Bi<sub>2</sub>Cu<sub>2</sub>Nb<sub>3</sub> (P4/mmm), (1 0 0) face; ML-r2SCAN; work function: 4.1 eV
Gd<sub>3</sub>Si<sub>5</sub>/N-terminated diamond(111) interface; ML-r2SCAN with HSE06 band edges (remark: this method failed a lab check; 4f levels left out); electron Schottky barrier: 1.8 eV
Ga<sub>2</sub>NiRu<sub>4</sub>V (P4/mmm); ML-r2SCAN; intraband plasma frequency: 3.1 eV
In<sub>2</sub>Se<sub>5</sub>Sr<sub>4</sub>Te<sub>2</sub> (P4/mbm), Sc substitutional on Sr; an ML model of the study of a defect (r2SCAN+rVV10, against HSE06's band edges, with one trapped carrier's self-interaction removed) (remark: further charges may be stable); mid-gap defect formation energy in the most favourable chemical-potential limit: 1.0 eV